# ML estimates for known or invented materials

Crystal & Symmetry & Case & Method & Remark & Result \\
\hline
In7GaP8 & F-43m & Si on Ga's site, in the growth that favours it most & ML-r2SCAN+rVV10 with HSE06 band edges & further charges may be stable & formation energy with Fermi level in mid gap 0.1 eV \\
monolayer PdS2 on MoSi2(110) & - & - & ML-r2SCAN+rVV10 & - & unrelaxed work of separation 1.6 J/m² \\
amorphous La45Si34Ta21 oxynitride with 12% N & - & - & an ML model of a learned potential & - & density 5.7 g/cm³ \\
amorphous Al1O0.33N0.78 on Ge & - & - & ML-r2SCAN with hybrid band edges & a learned potential made the glass; this method failed a lab check & electron barrier 1.8 eV \\
In0.0625Ga0.9375Sb/In0.5Al0.5As0.875Sb0.125 on AlAs0.55Sb0.45(001) & - & - & ML-HSE06+SOC & this method failed a lab check & electron barrier from the first layer into the second -0.3 eV \\
Li$_2$MgNbSbO$_8$ & P$\bar{4}$, tetragonal & at 300 K & ML-DFT-r2SCAN & - & isotopically pure lattice thermal conductivity 2.7 W/(m K) \\
Ni(111) on Nb2O5(100) (B-type pentoxide structure) & - & - & ML-r2SCAN+rVV10 with HSE06 band edges & - & electron barrier 0.5 eV \\
single-layer HfSe$_2$ contacted by Ti$_2$CCl$_2$ & - & - & ML-r2SCAN+rVV10 with HSE06 band edges & this method failed a lab check & electron barrier 0.2 eV \\
potassium sodium tin phosphide (K$_3$Na$_2$SnP$_3$) & Cmce, orthorhombic & at 300 K & ML-DFT-r2SCAN & - & isotopically pure lattice thermal conductivity 1.2 W/(m K) \\
intermetallic PtRhAu & Fd$\bar{3}$m, cubic & - & ML-PBEsol+SOC & - & resistivity at 300 K 15 μΩ cm \\
bilayer Ta$_2$Te & - & - & ML-r2SCAN+rVV10 & this method failed a lab check & work of separation 0.52 J/m² \\
Be$_3$SiPN$_5$(110) surface & P$\bar{4}$, tetragonal & - & ML-DFT-r2SCAN & - & ionization potential 6.1 eV \\
NiSi in contact with CdZnTe$_2$(110) & - & - & ML-DFT-r2SCAN & - & interface energy 1.3 J/m² \\
GeP$_2$(100) surface & Pa$\bar{3}$, cubic & - & ML-r2SCAN+rVV10 & - & work function 4.9 eV \\
barium nickel osmium oxide (Ba$_3$NiOs$_2$O$_9$) & P$\bar{3}$m1, trigonal & - & ML-r2SCAN+U & - & mean electron mass 4 electron masses \\
La0.5Y0.5ScO3/LaGaO3 on SrTiO3(001) & - & - & an ML model of a dielectric-dependent hybrid+SOC & this method failed a lab check & hole barrier from the first layer into the second 0.1 eV \\
PbMgCl6 & R-3m & - & ML-r2SCAN+rVV10 & - & energy of formation -1.4 eV per atom \\
intermetallic MnCoAuMg & P4/nmm, tetragonal & - & ML-DFT-r2SCAN & - & shear modulus 55 GPa \\
a-Y$_{25}$Zn$_{19}$Sb$_{38}$Te$_{18}$ (at.%) & - & - & ML-r2SCAN+rVV10 & a learned potential made the glass & Young's modulus 46 GPa \\
Sr4Ti12Ga9Pt7Au2 & P21/m & - & ML-DFT-r2SCAN & - & bulk modulus 102 GPa \\
junction between CdSe and Hg$_{0.6875}$Zn$_{0.3125}$S$_{0.375}$Te$_{0.625}$ (substrate: InAs(001)) & - & - & ML-HSE06+SOC & this method failed a lab check & electron barrier from the first layer into the second -0.3 eV \\
amorphous CaBeO2 on 4H-SiC & - & - & ML-r2SCAN with hybrid band edges & a learned potential made the glass; this method failed a lab check & electron barrier 0.4 eV \\
NaLaPo$_2$(02$\bar{2}$1) surface & R$\bar{3}$m, rhombohedral & - & ML-r2SCAN+rVV10 & - & ionization potential 4.8 eV \\
PrBi$_2$O$_4$Br(001) surface & P4/mmm, tetragonal & - & ML-r2SCAN+rVV10 & 4f levels left out & ionization potential 7.0 eV \\